| Compound | Space group | Method | Interband ε2 (0.5 eV) |
|---|---|---|---|
| yttrium strontium telluride (Y$_3$SrTe$_2$) | No. 71 | ML-r2SCAN+rVV10 | 35.3 |
| HScAu2 | Fm-3m | ML-r2SCAN meta-GGA | 61 |
| titanium hydride (TiH$_5$) | No. 147 | ML-r2SCAN meta-GGA | 8.3 |
| Ca$_{20}$Tl$_{15}$Ga$_8$Ag$_{12}$ intermetallic | No. 99 | ML-r2SCAN meta-GGA | 60 |